Estimates, from a fitted model

# ML-estimated thermal conductivity [W/(m K)]; ML-estimated atomic volume [Å³]; ML-estimated heat of formation [eV atom⁻¹]
Na2 O3 Ti1 = 2.85 13.04 -2.68
Er2 Nb1 O11 Ru2 Sc1 = 1.99 11.89 -2.77
Ba1 I3 Rb1 = 0.59 47.2 -1.93
Cu1 Mo1 O2 = 7.0 11.83 -1.45
Ag5 Ga1 Se4 = 0.291 22.4 -0.27
I7 K2 Na1 Tc1 = 0.491 39.5 -0.97
Ag6 Br3 Cs1 S2 = 0.184 25.4 -0.53
Mg0.5Cu0.5SiN2Yb0.02O0.03 (Pna2_1) = 9.1 10.70 -1.04
Sm2Te3O12 = 3.18 13.16 -2.01
Ca12 Fe3 O10 Sb7 = 2.18 19.68 -2.08
Ge0.71Sn0.29 = 7.3 25.7 0.03
Ba2Ti6BF17 = 1.43 13.37 -3.56
Br2 O5 (P6_3/mmc) = 2.36 15.91 0.06
SbAsS3 = 1.04 23.6 -0.24
Zr1.12Co0.049Sb0.9Ir0.931 = 7.0 20.2 -1.00
Ta2FeS6 = 7.4 19.19 -0.99